Machine-learning estimates (not simulated directly)

When antiperovskite Mg3BiN (temperature: 300) is calculated with ML-r2SCAN+rVV10, the directionally averaged lattice thermal conductivity κ_l at 300 K for a monoisotopic composition (Peierls–Boltzmann equation, r2SCAN) is 7.4 W m⁻¹ K⁻¹.

When Ca4GdO(BO3)3 in Cm (300 K) is calculated with ML-r²SCAN, the isotopically pure lattice thermal conductivity is 1.45 W m⁻¹ K⁻¹.